{"compound": "LuAlGeO5", "space_group": "Pbam, orthorhombic", "system": "(010)-oriented surface", "method": "ML-r2SCAN meta-GGA", "valence band maximum below the vacuum level [eV]": 7.4}
{"compound": "K2UW2O10", "space_group": "Pnma, orthorhombic", "system": "(011)-oriented surface", "method": "ML-r2SCAN meta-GGA", "valence band maximum below the vacuum level [eV]": 6.5}
{"compound": "HfPtSn", "space_group": "F-43m, cubic", "system": "(100)-oriented surface", "method": "ML-r2SCAN meta-GGA", "valence band maximum below the vacuum level [eV]": 4.0}
{"compound": "Na3Li9GdLu3As8", "space_group": "C2, monoclinic", "system": "(20-3)-oriented surface", "method": "ML-r2SCAN meta-GGA", "valence band maximum below the vacuum level [eV]": 3.5}